Approximate values from a learned model for known or invented materials:

We ran ML-r2SCAN on Mn2Pd3Au6 (C2/m) and found that its size of the spin polarisation at Fermi level is 0.7 %. We ran ML-r2SCAN on Ruddlesden–Popper Ba3Sn2O7 and found that its vibrational free energy (100 K) is 48.6 meV/atom. We ran ML-r2SCAN on Bi2Al4S9 (P-3c1) (absolute temperature 300 K) and found that its median free path (heat carriers) is 41 nm. We ran ML-r2SCAN on Sr5AuP (P21/m) and found that its highest plasma frequency is 1.80 eV.